ML-r2SCAN+rVV10 predicts that a-Hf0.5Al0.41Si0.09O1.795 (remark: a learned potential made the glass) has a mass density of 6.7 g/cm^3.
ML-r2SCAN+rVV10 gives amorphous Y62Al38 oxide (remark: a learned potential made the glass) an elastic modulus of 118 GPa.
ML-r2SCAN+rVV10 gives 2L-TaNiSe5 (remark: this method failed a lab check) a work of separation W_sep of 0.35 J/m².
ML-r2SCAN+rVV10 gives amorphous Co57Al28La15 oxide (remark: a learned potential made the glass) a formation energy E_f of -2.5 eV per atom.
ML-r2SCAN predicts that a-SiO2 with a Sc metal gate (remark: a learned potential made the glass; this method failed a lab check) has an eWF of 3.3 eV.
ML-r2SCAN predicts that amorphous Fe54B38Si8 (remark: a learned potential made the glass; the modulus is about 15% above a fully relaxed glass's) has an elastic modulus of 222 GPa.
ML-r2SCAN gives a (010)-oriented surface of LiVSiO4 (space group Pnma) a valence band maximum below the vacuum level of 4.4 eV.
ML-r2SCAN+rVV10 gives Tm(OH)2F (space group P21/m) (at a temperature of 300 K) a monoisotopic lattice thermal conductivity of 6 W m-1 K-1.
ML-r2SCAN+rVV10 gives P21/m Pt6Si5(001) on R-3m RbLuSe2(10-14) (remark: this method failed a lab check) a W_sep of 1.0 J/m².
ML-r2SCAN gives Sr2CaH6 (space group P-62m) an electron band mass of 0.8 m_0.
ML-r2SCAN gives the (001) surface of CoGaB (space group Pmma) a workfunction of 4.3 eV.
ML-r2SCAN+rVV10 predicts that ScRh3 (100) (Pm-3m) on top of Ta3B2 (100) (P4/mbm) (remark: this method failed a lab check) has a W_sep of 5.8 J/m².
ML-HSE06 predicts that Se(As) in Ga2As2TeSe3 (space group C2) (remark: further charges may be stable) has a transition level ε(+1/0) measured from the VBM of 0.8 eV.
ML-r2SCAN+rVV10 gives Bi4Sn3Te (space group P-3m1) a shear modulus of 20 GPa.
ML-r2SCAN, quasi-harmonic to first order gives SrLuScS4 (space group Pnma) a r2SCAN-calculated average linear thermal expansivity at room temperature of 12 10⁻⁶/K.
ML-r2SCAN+U and HSE06 gives Y4CoCr3O12 (space group P-1) a clamped-ion dielectric permittivity ε(∞) of 4.9.
ML-r2SCAN with HSE06 band edges predicts that Nd(Ta) in CuTa3O8 (space group P21/c) (remark: further charges may be stable; 4f levels left out) has a transition level ε(+1/0) measured from the VBM of 0.3 eV.
ML-r2SCAN predicts that a-HfSiO4 with an AuRh metal gate (remark: a learned potential made the glass; this method failed a lab check) has an eWF of 5.1 eV.
ML-r2SCAN+rVV10 predicts that PdSn6Bi2 (space group P-62m) has a K0 of 58 GPa.
ML-HSE06 with spin–orbit coupling gives the junction between Zn0.5625Mg0.4375Se0.9375Te0.0625 and InAs0.625P0.375 (substrate: InP(001)) (remark: this method failed a lab check) a band offset CBM(InAs0.625P0.375) − CBM(Zn0.5625Mg0.4375Se0.9375Te0.0625) of -0.8 eV.
ML-DD-r2SCANH with spin-orbit coupling gives tetragonal spinel Mn2TiO4 a predicted band-gap energy of 3.1 eV.
ML-HSE06 gives Li on Cd's site in Ag2CdSnSeS3 (space group Cm) (remark: further charges may be stable) an acceptor ionization energy (0/-1) of 0.1 eV.
ML-r2SCAN+rVV10 with HSE06 band edges gives CuPd(110) on Ca-ended CaZrO3(010) (orthorhombic perovskite structure) an n-type Schottky barrier height of 2.5 eV.
ML-r2SCAN predicts that crystalline W3YN4 on amorphous HfO2 with 2 O/nm² between them (remark: a learned potential made the glass; this method failed a lab check) has an eWF of 4.0 eV.
ML-r2SCAN+rVV10 with HSE06 band edges predicts that F(Te) in Sr6TeS5 (space group P42/n) (remark: further charges may be stable) has a transition level ε(+1/0) measured from the VBM of 2.8 eV.
ML-r2SCAN gives a (110)-oriented surface of GeCu (space group Pm-3m) a workfunction of 4.6 eV.
ML-r2SCAN+rVV10 predicts that Cu3CrTe3S (space group R3m) has a shear modulus of 18 GPa.
ML-r2SCAN with HSE06's shift predicts that a-In0.54Ga0.34W0.12O1.68 (remark: a learned potential made the glass; this method failed a lab check) has a predicted Tauc-plot optical bandgap of 3.2 eV.
ML-r2SCAN gives Ti9V3Co2Si4 (space group P21/m) (remark: without LO-TO splitting) a highest Γ-point phonon frequency of 414 cm-1.
ML-HSE06 with spin–orbit coupling predicts that the junction between In0.875Al0.125Sb and In0.5Al0.125Ga0.375Sb (substrate: In0.5Al0.5Sb(001)) (remark: this method failed a lab check) has a band offset VBM(In0.875Al0.125Sb) − VBM(In0.5Al0.125Ga0.375Sb) of 0.1 eV.
ML-HSE06 predicts that Bi on Cu's site in BiCu3O4 (space group P2/m) (remark: further charges may be stable) has an acceptor ionization energy (0/-1) of 1.5 eV.
ML-r2SCAN predicts that La4InGa3Pd9Rh3 (space group R3m) has a Drude plasma energy ħΩ_p of 2.7 eV.